1. crystalline CrZn on amorphous HfO2: ML-DFT (r2SCAN) (remark: a learned potential made the glass; this method failed a lab check) effective work function 3.97 eV
2. Au3Mo on amorphous HfO2: ML-DFT (r2SCAN) (remark: a learned potential made the glass; this method failed a lab check) effective work function 4.59 eV
3. a-ZrO<sub>2</sub> with a crystalline Nb<sub>3</sub>ZrN<sub>4</sub> overlayer: ML-DFT (r2SCAN) (remark: a learned potential made the glass; this method failed a lab check) effective work function 3.58 eV
4. a-HfO<sub>2</sub> with a crystalline Ta<sub>3</sub>NbC<sub>4</sub> overlayer, with 4.5 O/nm² at the interface: ML-DFT (r2SCAN) (remark: a learned potential made the glass; this method failed a lab check) effective work function 4.03 eV